ML-r2SCAN predicts that Sr3Rh4 in Cmcm has an imaginary part of the interband dielectric function at 3 eV of 11.6.
ML-r2SCAN predicts that Y4PSeS2 in No. 10 has an imaginary part of the interband dielectric function at 3 eV of 2.32.
ML-r2SCAN gives Sr3Ir8Cu in No. 160 an imaginary part of the interband dielectric function at 3 eV of 11.4.
ML-r2SCAN predicts that HfZnGa in No. 187 has an imaginary part of the interband dielectric function at 3 eV of 15.9.
ML-r2SCAN gives TbOs2Al2 in I4/mmm an imaginary part of the interband dielectric function at 3 eV of 13.7.
ML-r2SCAN predicts that Cu21Ni12Mo2Ir10Rh3 in No. 2 has an imaginary part of the interband dielectric function at 3 eV of 15.1.
ML-r2SCAN predicts that Sr2Ni6GeSb3Au in No. 71 has an imaginary part of the interband dielectric function at 3 eV of 7.61.
ML-r2SCAN predicts that Pd2Sn3Ga2 in F-43m has an imaginary part of the interband dielectric function at 3 eV of 11.6.
ML-r2SCAN predicts that La9In2Sn in R-3m has an imaginary part of the interband dielectric function at 3 eV of 10.2.
ML-r2SCAN gives V6CrSn in No. 200 an imaginary part of the interband dielectric function at 3 eV of 20.2.
ML-r2SCAN gives Sm2Ni4Ge3Sb in No. 115 an imaginary part of the interband dielectric function at 3 eV of 10.5.
ML-r2SCAN predicts that ZrRhPdAl in No. 216 has an imaginary part of the interband dielectric function at 3 eV of 13.7.
ML-r2SCAN predicts that Ba2RhAg3Al4 in No. 115 has an imaginary part of the interband dielectric function at 3 eV of 6.64.
ML-r2SCAN predicts that Sr2Ag4Ga3Sn in No. 115 has an imaginary part of the interband dielectric function at 3 eV of 5.25.
ML-r2SCAN gives Ir2HfMg in No. 2 an imaginary part of the interband dielectric function at 3 eV of 13.5.
ML-r2SCAN predicts that MgAu5Zn8 in No. 82 has an imaginary part of the interband dielectric function at 3 eV of 9.5.